Output of a DFT surrogate for known or invented materials (not calculations).

ML-LDA run on C₃H₉O₃NS [P2₁2₁2₁] finished: bulk modulus B0 = 19.0 GPa
ML-r2SCAN run on RbSr2CeSn12O16 [P1] finished: bulk modulus B0 = 28.9 GPa
ML-PBEsol run on AcY₂O₃ (actinium yttrium oxide) [P3̄m1] finished: bulk modulus B0 = 133 GPa
ML-r2SCAN run on Sc4AgLa [P4/mmm] finished: bulk modulus B0 = 53 GPa
ML-r2SCAN run on Zr₃Tb₃O (zirconium terbium oxide) [Fd3̄m] finished: bulk modulus B0 = 79 GPa
ML-r2SCAN run on Sc-Pd-Sn compound Sc₄Pd₃Sn [R3̄m] finished: bulk modulus B0 = 107 GPa
ML-r2SCAN+rVV10 run on AgBa₄Pd₃PtSb₃ [P2/m] finished: bulk modulus B0 = 56 GPa
ML-r2SCAN+rVV10 run on Ag₂HgS₂Se₂Sn [P2/m] finished: bulk modulus B0 = 53 GPa
ML-r2SCAN run on HfZr₆Ru₂O₁₇ (hafnium zirconium ruthenium oxide) [Pmc2₁] finished: bulk modulus B0 = 212 GPa
ML-r2SCAN+rVV10 run on HgPd₄Te₃ (mercury palladium telluride) [P2/c] finished: bulk modulus B0 = 94 GPa
ML-r2SCAN run on LuSc₃Ga₄O₁₂ (lutetium scandium gallium oxide) [P2₁] finished: bulk modulus B0 = 191 GPa
ML-r2SCAN run on Ga-Cu-Ni-Ir compound GaCu₅Ni₂Ir₂ [C2/m] finished: bulk modulus B0 = 203 GPa
ML-r2SCAN run on TaNb2Ge [P-4m2] finished: bulk modulus B0 = 189 GPa
ML-r2SCAN run on Ti₃O₂ (titanium oxide) [R3̄m] finished: bulk modulus B0 = 201 GPa
ML-r2SCAN run on Cu₇LiO₈Se₈ [P2/m] finished: bulk modulus B0 = 52 GPa
ML-r2SCAN run on BeGa₂GeN₄ [Pmn2₁] finished: bulk modulus B0 = 200 GPa
ML-r2SCAN+rVV10 run on Be₃Mg₂Sb₄ (beryllium magnesium antimonide) [R3̄m] finished: bulk modulus B0 = 54 GPa
ML-r2SCAN run on Ga₆GeK₃MgP₁₇ [Cm] finished: bulk modulus B0 = 49.5 GPa
ML-PBEsol run on BiNiSb₄ (bismuth nickel antimonide) [Cmcm] finished: bulk modulus B0 = 66 GPa
ML-r2SCAN+rVV10 run on F₄H₆N₂Sn [P2₁/c] finished: bulk modulus B0 = 28.0 GPa
ML-r2SCAN run on CaCe2Cu2Be4 [P31m] finished: bulk modulus B0 = 52 GPa
ML-r2SCAN run on Sc-Co-Cu-In compound ScCoCuIn [F4̄3m] finished: bulk modulus B0 = 109 GPa
ML-r2SCAN run on MgMn5SbMoRh8 [Pbcm] finished: bulk modulus B0 = 184 GPa
ML-r2SCAN run on Cr₂Ga₂C (chromium gallium carbide) [R3̄m] finished: bulk modulus B0 = 127 GPa